interface between beryllium(0001) and Mn5Si3-structured pentatitanium trisilicide (10−10) / ML-r2SCAN+rVV10 / separation between the metal and substrate slabs: 1.7 Å
interface between zinc(0001) and anti-anatase-structured dimolybdenum nitride (101) / ML-r2SCAN+rVV10 / separation between the metal and substrate slabs: 1.8 Å
interface between barium(110) and FeSi-structured rhodium silicide (001) / ML-r2SCAN+rVV10 / separation between the metal and substrate slabs: 2.3 Å
Re(0001) on BeO(11−20) (wurtzite structure) / ML-r2SCAN+rVV10 / separation between the metal and substrate slabs: 2.3 Å
interface between niobium(110) and Al-terminated 211 MAX-structured Nb2AlC(0001) / ML-r2SCAN+rVV10 / separation between the metal and substrate slabs: 2.3 Å
interface between osmium(0001) and silicon carbide (11−20) (4H type) / ML-r2SCAN+rVV10 / separation between the metal and substrate slabs: 1.9 Å
CuZn(110) on La2O3(0001) (A-type sesquioxide structure) / ML-r2SCAN+rVV10 / separation between the metal and substrate slabs: 2.3 Å
interface between antimony(0001) and Ta-terminated CuAl2-structured ditantalum boride (001) / ML-r2SCAN+rVV10 / separation between the metal and substrate slabs: 2.3 Å
interface between lead(001) and zinc blende-structured boron arsenide (110) / ML-r2SCAN+rVV10 / separation between the metal and substrate slabs: 2.3 Å
interface between tungsten(110) and rock salt-structured calcium oxide (001) / ML-r2SCAN+rVV10 / separation between the metal and substrate slabs: 2.5 Å
Cr(110) on Ni2Si(100) (Co2Si structure) / ML-r2SCAN+rVV10 / separation between the metal and substrate slabs: 1.8 Å
interface between indium(101) and CuAl2-structured ditantalum silicide (101) / ML-r2SCAN+rVV10 / separation between the metal and substrate slabs: 2.0 Å
interface between barium(110) and fluorite-structured strontium fluoride (111) / ML-r2SCAN+rVV10 / separation between the metal and substrate slabs: 2.6 Å
interface between Cu3Au(111) and orthorhombic perovskite-structured lanthanum scandate (010) / ML-r2SCAN+rVV10 / separation between the metal and substrate slabs: 1.9 Å
interface between sodium(110) and pseudobrookite-structured tantalum(V) nitride (110) / ML-r2SCAN+rVV10 / separation between the metal and substrate slabs: 1.7 Å
interface between cobalt(0001) and antifluorite-structured sodium oxide (111) / ML-r2SCAN+rVV10 / separation between the metal and substrate slabs: 2.9 Å